Surrogate-model predictions

estimated r2SCAN meta-GGA predicts that Ni migration by the interstitial mechanism in ZrO2 in P42/nmc (tetragonal, charge 0) has a migration barrier of 1.02 eV.

ML-predicted r2SCAN meta-GGA gives the nitrogen–vacancy pair moving on the tellurium sublattice in CdTe (charge state +3) a migration barrier of 1.22 eV.